Estimates for ideal, clean interfaces

With surrogate r2SCAN+rVV10, we obtain for Pmc21 AlInN2(010) [wurtzite (10-10)] on Pnma SrCO3(101) a separation work of 0.8 J/m².
With surrogate r2SCAN+rVV10, we obtain for SrIn2P2(0001) (P63/mmc)/PtS(101) (P42/mmc) a separation work of 1.9 J/m².
With surrogate r2SCAN+rVV10, we obtain for NdAlO3(01-12) (R-3c)/Bi2TeO6(010) (Cmce) a separation work of 2.1 J/m².
Calculations on Fm-3m SrO(100) on Pnma GeS(100) with surrogate r2SCAN+rVV10 yield a separation work of 0.6 J/m².
With surrogate r2SCAN+rVV10, we obtain for CrSb(0001) (P63/mmc)/AgScO2(0001) (R-3m) (remark: this method failed a lab check: work of separation) a separation work of 2.5 J/m².
With surrogate r2SCAN+rVV10, we obtain for Ta(110) (Im-3m)/ZrGe(001) (Pnma) a separation work of 3.6 J/m².
With surrogate r2SCAN+rVV10, we obtain for Pt2B(0001) (P63/mmc)/Ba5Nb4O15(0001) (P-3m1) (remark: this method failed a lab check: work of separation) a separation work of 0.7 J/m².
Calculations on ScB12(110) (Fm-3m)/HfMo2(110) (Fd-3m) with surrogate r2SCAN+rVV10 yield a separation work of 5.7 J/m².
Calculations on P63/mmc Dy(0001) on Pnma Nb2C(201) with surrogate r2SCAN+rVV10 yield a separation work of 3.6 J/m².
Calculations on Ba2Nb5O9(001) (P4/mmm)/Yb(100) (Fm-3m) with surrogate r2SCAN+rVV10 yield a separation work of 1.9 J/m².
Calculations on W(100) (Pm-3n)/TaO2(110) (P42/mnm) with surrogate r2SCAN+rVV10 yield a separation work of 2.7 J/m².
Calculations on Fm-3m TiN(100) on C2/m CuAl(11-2) with surrogate r2SCAN+rVV10 yield a separation work of 1.4 J/m².
Calculations on an Ir(111)/YB-terminated YB2(11−21) stack with surrogate r2SCAN+rVV10 (remark: this method has passed no lab check, and failed one on pairs that react) yield an ideal work of separation (W_sep) of 4.6 J/m².
Calculations on SrCl2(111) (Fm-3m)/GeTe(11-20) (R3m) with surrogate r2SCAN+rVV10 yield a separation work of 0.3 J/m².
Calculations on Au(111) (Fm-3m)/HoTl(100) (Pm-3m) with surrogate r2SCAN+rVV10 yield a separation work of 3.2 J/m².
Calculations on LuPd(110) (Pm-3m)/NbSi2(10-10) (P6222) with surrogate r2SCAN+rVV10 yield a separation work of 3.3 J/m².